Properties predicted by machine learning for known or invented materials:

tetragonal YCu4Al2 (No. 139) by ML-DFT-r2SCAN => free-carrier plasma frequency 5.09 eV
tetragonal Fe2Ge (No. 140) by ML-DFT-r2SCAN => resistivity ρ at 300 K 26.7 micro-ohm cm
orthorhombic Hg2CaTe3 (No. 36), native Ca interstitial (Ca_i) by ML-r²SCAN+rVV10 with HSE06 band edges (remark: further charges may be stable) => acceptor level (0/-) above E_v 1.34 eV
CaSmMg3PS8 (C2), C on P's site by ML-r²SCAN+rVV10 with HSE06 band edges (remark: further charges may be stable; 4f levels left out) => acceptor level (0/-) above E_v 0.98 eV
sodium niobate/LaAl0.5Sc0.5O3, pseudomorphic on AgNbO3(001) by an ML model of a dielectric-dependent hybrid with spin–orbit coupling (remark: this method failed a lab check) => hole barrier from the first layer into the second layer 0.04 eV
Aea2 Si2CN4(100) on I-42d CuAlTe2(001) by ML-r²SCAN+rVV10 with HSE06 band edges => hole barrier from the film into the substrate -2.03 eV
In0.75Ga0.25As0.875Sb0.125/MgSe0.25Te0.75 on GaSb(001) by ML-HSE06 with spin–orbit coupling (remark: this method failed a lab check) => hole barrier from the first layer into the second layer 0.94 eV
a-Zr0.49Ta0.46Al0.05O2.21 by ML-r²SCAN+rVV10 (remark: a learned potential made the glass) => Young's modulus (Y) 115 GPa
CuWB (Cmcm), (111) surface by an ML model of the study of adsorption in HSE06 (starting from r²SCAN's structures) => H adsorption energy (HSE06) -0.79 eV
rhombohedral MgTiO3 (No. 148), Ni on the Mg site (Ni_Mg) by ML-DD-RSH-CAM (remark: further charges may be stable) => acceptor level (0/-) above E_v 5.63 eV
tetragonal Cu2Au2Zn (No. 139) by ML-DFT-r2SCAN => B_0 147 GPa
olivine-type LiInSiO4, (101) slab by ML-DFT-r2SCAN => E_vac − E_VBM 6.01 eV
lithium chloride (100) [Fm-3m]/barium oxide (100) [Fm-3m] interface by ML-r²SCAN+rVV10 (remark: this method failed a lab check) => work of separation (WoS) 0.53 J m-2
monoclinic Sr2Fe2HfSe5 (No. 12) by ML-DFT-r2SCAN => ε_elec from r2SCAN 9.9
a-Ta0.58Al0.42O2.08 by ML-r²SCAN with HSE06's shift (remark: a learned potential made the glass; this method failed a lab check) => estimated Tauc gap 4.86 eV
K0.5Na0.5TaO3/SrZr0.75Sn0.25O3 on KTaO3(001) by an ML model of a dielectric-dependent hybrid with spin–orbit coupling (remark: this method failed a lab check) => hole barrier from the first layer into the second layer 0.36 eV
orthorhombic SmCrB4 (No. 55), neutral vacant Sm site (Va_Sm), Sm-rich by ML-DFT-r2SCAN => defect formation energy 5.54 eV
barium bromide (001) [Pnma]/lead sulfide (100) [Fm-3m] interface by ML-r²SCAN+rVV10 (remark: this method failed a lab check) => work of separation (WoS) 0.37 J m-2
ZrNiMg (Cmcm), Mg and Ni on each other's sites, charge: 0 by ML-DFT-r2SCAN => E_f (close antisite pair) 1.34 eV
a-Si0.41Na0.29P0.21Mg0.09O1.58 by ML-DFT-r2SCAN (remark: a learned potential made the glass) => static relative permittivity 5.41
tantalum diboride (0001) [P6/mmm] on a gallium phosphide (110) [F-43m] substrate by ML-r²SCAN+rVV10 with HSE06 band edges (remark: this method failed a lab check) => Schottky barrier height for electrons 0.98 eV
1L tin diselenide/molybdenum(100) by ML-r²SCAN+rVV10 => unrelaxed separation energy per unit area 6.46 J m-2
tantalum(110)/TiO2-ended barium titanate (001) by ML-r²SCAN+rVV10 with HSE06 band edges => Schottky barrier height for electrons -0.04 eV
orthorhombic BaY2O4 (No. 62) by ML-r²SCAN, quasi-harmonic to first order => r²SCAN orientation-averaged coefficient of linear thermal expansion at room temperature 9.7 ppm/K
CrSi on AlGaN2(0001) by ML-r²SCAN with HSE06 band edges (remark: this method failed a lab check) => Schottky barrier height for electrons 1.75 eV
rhombohedral Li3In4N4 (No. 160), neutral vacant N site (Va_N), N-rich by ML-DFT-r2SCAN => defect formation energy 0.67 eV
orthorhombic La4Ga2Ru3Rh (No. 63), (010) slab by an ML model of the study of adsorption in HSE06+D4 (starting from r²SCAN's structures) => S adsorption energy (HSE06+D4) -2.94 eV
aluminum antimonide (001) with a cobalt monosilicide overlayer by ML-DFT-r2SCAN => interface energy E_int 1.54 J m-2
trigonal Cr5SiIr4Rh2 (No. 164) by ML-DFT-r2SCAN => free-carrier plasma frequency 2.99 eV
SrB2S4 (P21/c), interstitial S, in the growth that favours it most by ML-r²SCAN with HSE06 band edges (remark: further charges may be stable) => formation energy with the Fermi level at midgap 1.29 eV
tetragonal ScCo4Ga8 (No. 139) by ML-DFT-r2SCAN => resistivity ρ at 300 K 35.9 micro-ohm cm
rhombohedral LiNdSe2 (No. 166) by ML-r²SCAN+rVV10 (remark: without LO-TO splitting) => top zone-centre optical mode 242 cm^-1